Estimates only: a machine-learned model predicted what each named method would give, and no value below is a calculation or measurement. Some random noise has been added.

ML-estimated r2SCAN puts the interfacial segregation energy (energy at the preferred interface site, taking the semiconductor interior as zero) for an interface between RhSi (FeSi type) and Si(110) containing substitutional P on the Si site (remark: an idealized interface) at -0.94 eV.
The short answer is that the ML-estimated r2SCAN segregation energy per atom (most stable interface position minus a position inside the semiconductor) for an extra Fe atom between lattice sites located at the SiGe(001)/Sr5Ge3 (relaxed from COD 8101451) boundary (remark: an idealized interface) is about -0.7 eV.
In this work, the segregation energy (energy change on moving the dopant from inside the semiconductor to its most stable interface site) for one B atom in an interstitial position placed at the amorphous Y0.6B0.4O1.5-on-Si(001) interface (remark: an idealized interface; a learned potential made the glass) at the ML-estimated r2SCAN level is -1.2 eV.
For the segregation energy for the Ti3Au/Si(001) heterointerface hosting interstitial Fe (remark: an idealized interface), the ML-estimated r2SCAN value is -2.4 eV.
As for the Cr interstitial at the interface of Sc2Pt on Si(001) (remark: an idealized interface), the dopant segregation energy with ML-estimated r2SCAN comes out at -2.20 eV.
System: Pb on Si(111) with the Se-on-Si substitution at the interface (remark: an idealized interface); functional: ML-estimated r2SCAN; segregation energy (final minus initial energy as the dopant leaves the semiconductor interior for the best interface site): -2.3 eV.
With the ML-estimated r2SCAN functional, the interface segregation energy (lowest-energy interface site minus semiconductor bulk site) for the Pd/Ge(001) heterointerface hosting Se on a host lattice site (remark: an idealized interface) works out to -2.2 eV.
For the C-on-Si substitution at an interface site in the amorphous Al0.6Si0.4O1.7/Si(001) stack (remark: an idealized interface; a learned potential made the glass), the energy of segregation (dopant at the optimal interface site minus dopant in the semiconductor) at the ML-estimated r2SCAN level of theory is -0.94 eV.
Property: interface segregation energy (lowest-energy interface site minus semiconductor bulk site); system: Sb on a host lattice site at the interface of Si(001) with an overlayer of K (remark: an idealized interface); ML-estimated r2SCAN value: -1.8 eV.
Next is substitutional Be at the SiGe(001) face beneath a layer of YAs (remark: an idealized interface), where ML-estimated r2SCAN puts the interface segregation energy (lowest-energy interface site minus semiconductor bulk site) at -2.0 eV.
Within ML-estimated r2SCAN, the segregation energy (final minus initial energy as the dopant leaves the semiconductor interior for the best interface site) for a single Sn atom replacing Si at the plane of contact between amorphous Zr0.9Y0.1O1.95 and Si(001) (remark: an idealized interface; a learned potential made the glass) comes to 0.1 eV.
